Estimated by a model fitted to DFT

Within ML-predicted HSE06, As atom at an interstitial site [+1] in zinc-blende ZnSe is found to have a migration barrier of 0.66 eV.
Within ML-predicted HSE06, substitutional I on the N sublattice diffusing with a N vacancy in charge state +3 in Si3N4 in P63/m (β-phase) is found to have a migration enthalpy of 5.16 eV.
Within ML-r2SCAN, migration of interstitial Zr in CaF2 in Fm-3m (fluorite-type, charge +4) is found to have a migration energy of 3.13 eV.
Within surrogate HSE06, S_O + V_O complex carrying total charge +2 in Y2O3 (bixbyite) is found to have a migration enthalpy of 1.85 eV.
Within ML-r2SCAN, Mg-site Ge with an adjacent Mg vacancy [0] in MgO (rock-salt) is found to have a migration barrier of 2.55 eV.
Mo(i)^+4 in WS2 (bulk 2H) was studied in estimated r2SCAN, where its diffusion barrier equals 1.38 eV.
P_Hf with a neighbouring V_Hf [-3] in monoclinic HfO2 was studied in surrogate r2SCAN, where its energy barrier for diffusion (excluding formation) equals 4.98 eV.
Within ML-predicted r2SCAN, W in interstitial configuration in the 0 charge state in zinc-blende GaP is found to have an energy barrier for diffusion (excluding formation) of 1.36 eV.
Within estimated r2SCAN, mobile interstitial As in the +3 charge state in TiO2 (rutile) is found to have an activation energy for migration of 1.41 eV.
As substituting O and migrating via a O vacancy, q = -1 in ZrO2 in P42/nmc (tetragonal) was studied in surrogate r2SCAN, where its migration energy equals 2.99 eV.
Within ML-r2SCAN, N_i(-2) in CdTe (zinc-blende) is found to have a migration barrier of 1.08 eV.
Within ML-predicted r2SCAN, the Pd interstitial [+1] in garnet Y3Al5O12 is found to have an energy barrier for diffusion (excluding formation) of 0.64 eV.
Within ML-predicted r2SCAN, interstitially diffusing Re in the 0 charge state in 3C-SiC is found to have a migration barrier of 1.73 eV.
Interstitial Mn diffusion in Ge in Fd-3m (diamond-cubic, charge +2) was studied in ML-predicted r2SCAN, where its migration barrier equals 0.48 eV.
The +2 state of the Sr_Si–V_Si complex in Si in Fd-3m (diamond-cubic) was studied in ML-r2SCAN, where its migration barrier equals 2.58 eV.
Sb substituting In and migrating via a In vacancy in charge state -1 in In2O3 in Ia-3 (bixbyite) was studied in surrogate HSE06, where its migration barrier equals 2.87 eV.